Estimated by a model fitted to DFT

monoclinic HfO2, Mo replacing a Hf atom paired with an extra, interstitial F atom; ML-HSE06; fixed-charge binding energy (q = 0) 0.37 eV
alpha-Al2O3, selenium in place of one oxygen atom paired with a hydrogen interstitial; surrogate HSE06; binding energy (positive if they attract) (between neutral defects) 0.11 eV
wurtzite GaN (space group P63mc), 1NN complex of the Nb-on-Ga substitution with a single Al atom replacing Ga; ML-HSE06; binding energy for Al_Ga(0) + Nb_Ga(+1) → Al_Ga–Nb_Ga(+1) 0.03 eV
3C-SiC, Mo at a site normally held by C paired with Ga at a site normally held by C at nearest-neighbour distance; estimated HSE06; energy lowering upon pairing, Ga_C(+1) + Mo_C(+2) → Ga_C–Mo_C(+3) -0.03 eV
silicon, S_Si-Cu_i complex; ML-estimated HSE06; binding energy (positive if they attract) (Fermi level at the valence band's top) -0.5 eV